formula & space group & method & imaginary part of the dielectric constant due to interband transitions at 1 eV \\
\hline
MoIrGe & Pnma, No. 62 & ML-r2SCAN meta-GGA & 30 \\